Task: estimate the ML-r²SCAN+rVV10 and r²SCAN result for MgCrSeS3 in P3m1.
Answer: highest polar longitudinal frequency 413 cm-1

Q: What does ML-r²SCAN and r²SCAN+rVV10 give for NaIn₂H₇N₂O₄ in P2₁/c, #14?
A: The highest polar longitudinal frequency is 3604 cm-1.

Task: estimate the ML-PBEsol+U result for ScGa₂O₄ in C2/c, #15.
Answer: highest polar longitudinal frequency 747 cm-1

Task: estimate the ML-r²SCAN+rVV10 and r²SCAN result for AgMg₂GaPo₄ in I4̄2m, #121.
Answer: highest polar longitudinal frequency 256 cm-1

Q: What does ML-r2SCAN give for bismuth phosphate (BiPO₄) in C2/c, #15?
A: The highest polar longitudinal frequency is 1127 cm-1.

Task: estimate the ML-r²SCAN+rVV10 and r²SCAN result for TlSnS₆ in Pm, #6.
Answer: highest polar longitudinal frequency 507 cm-1

Task: estimate the ML-r²SCAN+rVV10 and r²SCAN result for Sr₇CaSiSb₄ in P6̄, #174.
Answer: highest polar longitudinal frequency 232 cm-1

Q: What does ML-r²SCAN+rVV10 and HSE06 give for Sr₅Fe₄S₁₁ in Pmn2₁, #31?
A: The highest polar longitudinal frequency is 418 cm-1.

Q: What does ML-r²SCAN+rVV10 and r²SCAN give for Cs₆Te₃W₂SeO₃ in Pm, #6?
A: The highest polar longitudinal frequency is 807 cm-1.

Q: What does ML-r²SCAN+rVV10 and r²SCAN give for BiSbAs₆Se₁₂ in Cmcm, #63?
A: The highest polar longitudinal frequency is 244 cm-1.

Q: What does ML-r²SCAN+U and HSE06 give for Gd2CuTiO6 in P21/c?
A: The highest polar longitudinal frequency is 712 cm-1.

Task: estimate the ML-r²SCAN+U and HSE06 result for AlSnMoO₆ in P4₂nm, #102.
Answer: highest polar longitudinal frequency 825 cm-1

Task: estimate the ML-r²SCAN+U and HSE06 result for YGa₂MoO₈ in R3̄m, #166.
Answer: highest polar longitudinal frequency 847 cm-1

Q: What does ML-r²SCAN+U and HSE06 give for BaVMgO₆ in P312, #149?
A: The highest polar longitudinal frequency is 844 cm-1.

Q: What does ML-r2SCAN give for double perovskite Sr₂NdSbO₆?
A: The highest polar longitudinal frequency is 684 cm-1.

Q: What does ML-r²SCAN+U+rVV10 and r²SCAN+U give for cobalt dioxide (CoO₂) in P6₃mc, #186?
A: The highest polar longitudinal frequency is 710 cm-1.

Q: What does ML-r²SCAN and HSE06 give for LiMg₄BiAs₃O₁₅ in P1̄, #2?
A: The highest polar longitudinal frequency is 939 cm-1.

Q: What does ML-r2SCAN give for Bi₁₀Mo₃O₂₄ in C2, #5?
A: The highest polar longitudinal frequency is 925 cm-1.

Q: What does ML-r²SCAN+rVV10 and r²SCAN give for CdBr2 in Ibam?
A: The highest polar longitudinal frequency is 195 cm-1.

Q: What does ML-r2SCAN give for K₂SiAs₅F₉ in R3, #146?
A: The highest polar longitudinal frequency is 809 cm-1.

Task: estimate the ML-r²SCAN+rVV10 and HSE06 result for Ra₅Fe₄Se₁₁ in Pmn2₁, #31.
Answer: highest polar longitudinal frequency 311 cm-1

Q: What does ML-r2SCAN give for MgSiGe₃N₆ in Cc, #9?
A: The highest polar longitudinal frequency is 1002 cm-1.

Q: What does ML-r²SCAN and HSE06 give for LaAu₂(SO₄)₄ in C2/m, #12?
A: The highest polar longitudinal frequency is 1332 cm-1.

Task: estimate the ML-r²SCAN and r²SCAN+rVV10 result for Ag₃DyCl₆ in P2₁/c, #14.
Answer: highest polar longitudinal frequency 278 cm-1